Calculated results with some random noise added

Crystal & Space group & Case & Method & Binding energy (positive if they attract) (F_O(+1) + N_O(-1) → F_O–N_O(0)) [eV] \\
\hline
HfO2 & Pca21 & F on O's site next to N on O's site & approximate DFT-HSE06 & 0.15 \\